Rough figures, taken from calculations and perturbed at random

Calculations on O_{i} in beta-Ga2O3 (C2/m) with approximate HSE06 hybrid DFT yield an E_CBM - E(0/1+) of 2.72 eV.
Calculations on the C_{O}–V_{O} complex in corundum (Al2O3) with approximate HSE06 hybrid DFT (remark: the host may rearrange around C_O–v_O(+8); C_O–v_O(+8) may not be converged; C_O–v_O(+6) can rearrange into a lower defect; the host may rearrange around C_O–v_O(+6); C_O–v_O(+6) may not be converged) yield an E_CBM - E(6+/8+) of 8.06 eV.
With approximate HSE06 hybrid DFT, we obtain for the Hf_{Ge}–V_{Ge} complex in alpha-quartz GeO2 (remark: the host may rearrange around Hf_Ge–v_Ge(+2); the host may rearrange around Hf_Ge–v_Ge(+1); a lower state of Hf_Ge–v_Ge(+2) may be missing) an E_CBM - E(1+/2+) of 5.12 eV.
Calculations on the Ta_{Hf}–N_{i} complex in monoclinic HfO2 with approximate HSE06 hybrid DFT (remark: Ta_Hf–N_i(-2) can rearrange into a lower defect; Ta_Hf–N_i can rearrange into a lower defect) yield an E_CBM - E(2-/0) of 2.31 eV.
With approximate HSE06 hybrid DFT, we obtain for Ge on Zr's site next to La on Zr's site in monoclinic ZrO2 (P21/c) an E_CBM - E(1-/0) of 4.16 eV.
With approximate HSE06 hybrid DFT, we obtain for the V_{C}–H_{i} complex in 4H-SiC (P63mc) an E_CBM - E(0/1+) of 1.19 eV.
With approximate HSE06 hybrid DFT, we obtain for the Mn_{Ga}–F_{i} complex in wurtzite GaN (P63mc) (remark: Mn_Ga–F_i can rearrange into a lower defect) an E_CBM - E(1-/0) of 2.23 eV.
With approximate HSE06 hybrid DFT, we obtain for the Te_{As}–Te_{As} complex in zinc blende AlAs (remark: the host may rearrange around Te_As–Te_As(0)) an E_CBM - E(0/2+) of 0.48 eV.